At the ML-DFT (r2SCAN) level, NbV$_{2}$Rh(110) [Ama2] shows a vacuum work function of 4.07 eV.
According to ML-DFT (r2SCAN), the (110) surface of Zn2CuAl [Fm-3m] has a vacuum work function of 4.54 eV.